ML estimates for materials that may not exist (not first-principles results):

trigonal CrNa3Cl6 [P-31c, no. 163] by ML-r2SCAN+U+rVV10 and HSE06 → optical dielectric constant 2.66
Cu2MgGeTe4 [I-42m], Fe on Ge's site by ML-r2SCAN+rVV10 with HSE06 band edges (remark: further charges may be stable) → acceptor level (0/−1) above E_v 0.28 eV
RbCo3S2 [C2/m] by ML-HSE06 → predicted VBM–CBM gap 0.03 eV
non-crystalline Ge0.19Si0.15As0.19Te0.4Se0.07 by ML-r2SCAN+D3 (remark: a learned potential made the glass) → predicted bandgap energy with band tails omitted 1.18 eV
monoclinic Ag8Ge3SiSe4S8 [Cm, no. 8] by ML-HSEsol → predicted VBM–CBM gap 1.69 eV
CuBr(100) grown on PtO2(110) by ML-r2SCAN+rVV10 (remark: this method failed a lab check) → work of interfacial separation 1.48 J/m²
non-crystalline Sn0.44Al0.3Ga0.26O1.72 by ML-r2SCAN+rVV10 (remark: a learned potential made the glass) → gravimetric density 5.48 g/cm³
Ta(100) on top of In2Ge2O7(010), fit 3 by ML-r2SCAN+rVV10 with HSE06 band edges (remark: this method failed a lab check) → Schottky barrier Φ_n -0.06 eV
a-HfO₂-La₂O₃ (molar ratio 78:22) by ML-r²SCAN (remark: a learned potential made the glass) → dielectric constant κ (static) 21.4
cubic Bi4Au3Sm3 [I-43d, no. 220], O at the Bi position, in the growth that favours it most by ML-r2SCAN+rVV10 with HSE06 band edges (remark: further charges may be stable) → ΔH_f (E_F = E_VBM + E_g/2) 3.66 eV
LaInO3(110)/GeAsSe(001) heterojunction by ML-r2SCAN+rVV10 with HSE06 band edges → valence band discontinuity ΔE_v (positive if higher in LaInO3) -0.45 eV
orthorhombic V3Ge4 [Immm, no. 71] by ML-r²SCAN → α_V/3 at room temperature 12.2 10⁻⁶/K
InAlAs (In fraction 0.75)/InP heterojunction on AlP(110) by ML-HSE06+SOC (remark: this method failed a lab check) → valence band discontinuity ΔE_v (positive if higher in In0.75Al0.25As) 0.45 eV
AgTa0.5Nb0.5O3/LaAl0.75Y0.25O3 heterojunction on SrSnO3(001) by an ML model of a dielectric-dependent hybrid+SOC (remark: this method failed a lab check) → conduction band discontinuity ΔE_c (positive if higher in LaAl0.75Y0.25O3) 2.79 eV
cubic SnAg2Lu [Fm-3m, no. 225] by ML-PBEsol+SOC → electrical resistivity at 300 K 16.5 uOhm cm
amorphous Si64Y23Al7Sc6 oxide by ML-HSE06 (remark: a learned potential made the glass) → predicted band gap including tail states 5.83 eV
monoclinic VZnF5 [P2/m, no. 10] by ML-r2SCAN+U and HSE06 → static dielectric constant ε_0 7.6
YHfPS2 [Pnma] by ML-HSE06 → predicted VBM–CBM gap 0.51 eV
Hf4CuSi4/AlGaN2(0001) stack by ML-r2SCAN with HSE06 band edges (remark: this method failed a lab check) → Schottky barrier Φ_n 1.06 eV
Im-3m Mo(110) on P63mc CdSe(11-20) by ML-r2SCAN+rVV10 with HSE06 band edges (remark: this method failed a lab check) → Schottky barrier Φ_n -0.38 eV
β-Al1.5In0.25Ga0.25O3/β-(Al0.375Ga0.625)2O3 heterojunction on β-Al1.5In0.25Ga0.25O3(001) by an ML model of a dielectric-dependent hybrid+SOC (remark: this method failed a lab check) → valence band discontinuity ΔE_v (positive if higher in β-Al1.5In0.25Ga0.25O3) -0.20 eV
InGaAs (In fraction 0.125)/In0.3125Al0.5625Ga0.125P heterojunction on Al0.1875Ga0.8125As(001) by ML-HSE06+SOC (remark: this method failed a lab check) → conduction band discontinuity ΔE_c (positive if higher in In0.3125Al0.5625Ga0.125P) 0.19 eV
Pb2OClF(001)/KF(100) heterojunction by ML-r2SCAN+rVV10 with HSE06 band edges → valence band discontinuity ΔE_v (positive if higher in Pb2OClF) 1.62 eV
InGaAs (In fraction 0.75)/Hg0.4375Cd0.4375Mg0.125S0.6875Se0.125Te0.1875 heterojunction on InP(110) by ML-HSE06+SOC (remark: this method failed a lab check) → conduction band discontinuity ΔE_c (positive if higher in Hg0.4375Cd0.4375Mg0.125S0.6875Se0.125Te0.1875) -0.11 eV